## Fm-3m Co2MnSi(110) on P63mc InN(10-10)
ML-r²SCAN+rVV10 with HSE06 band edges results
remark: this method failed a lab check
n-type barrier height: -0.7 eV